All results below come from a machine-learned surrogate that estimates what the named method would give; none is a calculation or measurement. Some random noise has been added.

For the Rh (001)/BaWO4 (001) (scheelite structure) boundary decorated with 9.5 atoms/nm² of phosphorus (remark: not checked against measurements), we find the ML-r2SCAN relaxed separation work (lower of the values for leaving the impurity on the film or on the substrate) to be 0.1 J m-2.
What does ML-r2SCAN give for the interface segregation energy (referenced to the dopant inside the semiconductor, negative if the best interface site attracts it) of an interstitial titanium atom at the junction of ScGe and Ge (111) (remark: an idealized interface)? -1.7 eV.
For the ($\mathrm{Bi_{Ti}}$ + $\mathrm{Te_{O}}$) complex in rutile TiO$_2$ (P4$_2$/mnm), the ML-HSE06 E$_{bind}$ (positive = bound) for neutral pair from neutral constituents is 0.5 eV.
For Li on Hf's site next to interstitial B in HfO2 (Pca21), the pair binding energy (> 0 is attractive) for neutral defects expected from ML-HSE06 is 7.5 eV.
With the ML-HSE06 functional, the Eb (neutral defects, > 0 is attractive) for a vanadium-on-Si substitution next to the Nb interstitial in zinc-blende Si₀.₅Ge₀.₅ (ordered arrangement of the alloy atoms) works out to 1.94 eV.
For TiN (001) on Ta-terminated Ta2AlC (0001) (211 MAX structure) with nitrogen at an areal density of 7.2 nm^-2 between them (remark: this method has passed no lab check, and failed one on pairs that react), we find the ML-r²SCAN+rVV10 work of separation (relaxed, with the impurity staying on whichever surface gives the lower energy) to be 1.58 J m-2.
Entry for the B(Si)–Nb(Si) center in zinc-blende SiGe (F4̄3m, #216, atomically ordered alloy): ML-HSE06 association energy (neutral defects, > 0 is attractive) = 1.1 eV.
